Approximate values from a learned model (not simulated directly):

Formula & Symmetry & Theory & Remark & Result \\
\hline
Ca3NdFe12Pd16Ru4 & I-4m2 & ML-r2SCAN meta-GGA & - & incompressibility 141 GPa \\
glassy Hf₀.₅₃Mg₀.₄₃La₀.₀₄O₁.₅₅ & - & ML-r2SCAN+rVV10 & a learned potential made the glass & E 137 GPa \\
Zn₀.₅₆₂₅Cd₀.₄₃₇₅S₀.₆₂₅Te₀.₃₇₅–HgₓMg₁₋ₓS (x = 0.5625) heterointerface on GaAs(001) & - & ML-HSE06 + SOC & this method failed a lab check & ΔEc (Hg₀.₅₆₂₅Mg₀.₄₃₇₅S relative to Zn₀.₅₆₂₅Cd₀.₄₃₇₅S₀.₆₂₅Te₀.₃₇₅) -0.8 eV \\
In₀.₂₅Ga₀.₇₅As₀.₁₈₇₅P₀.₈₁₂₅–CdTe heterointerface on GaAs(001) & - & ML-HSE06 + SOC & this method failed a lab check & ΔEc (CdTe relative to In₀.₂₅Ga₀.₇₅As₀.₁₈₇₅P₀.₈₁₂₅) -0.3 eV \\